Rough figures, taken from calculations and perturbed at random.

For the N–N complex (N_O–N_O) in sinoite (Si2N2O), the approximate DFT-HSE06 E_b (neutral defects, energy cost of separating the pair) is about 0.22 eV.
Next is diffusion of the N_O-V_O complex in rutile SnO2 (P42/mnm, tetragonal, q=+1), where approximate DFT-r2SCAN puts the highest solute-jump saddle-point energy E_sp at 1.7 eV.
Approximate DFT-HSE06 puts the E_b (E_F at midgap, energy cost of separating the pair) for the Ti–vacancy complex (Ti_In–V_In) in bixbyite In2O3 (Ia-3, cubic) (remark: the host may rearrange around Ti_In–v_In(+1)) at about 0.40 eV.
Method: approximate DFT-HSE06; property: E_b (neutral defects, energy cost of separating the pair); structure: the B–Ga complex (B_Si–Ga_Si) in Si; value: 0.41 eV.
Evaluating the E_b (C_N^{0} + Ga_Al^{0} ⇌ (C_N–Ga_Al)^{0}, energy cost of separating the pair) for the C–Ga complex (C_N–Ga_Al) in AlN with approximate DFT-r2SCAN gives about 0.42 eV.
Next is the B–B complex (B_Ge–B_Ge) in zinc-blende Si0.5Ge0.5 (an ordered alloy), where approximate DFT-HSE06 puts the E_b (E_F at the VBM, energy cost of separating the pair) at -0.3 eV.
What does approximate DFT-r2SCAN give for the segregation energy relative to bulk germanium of the Ge/Si(110) heterojunction with Zn on an interfacial Ge or Si site (1.59×10¹⁴ per cm²)? 0.0 eV.
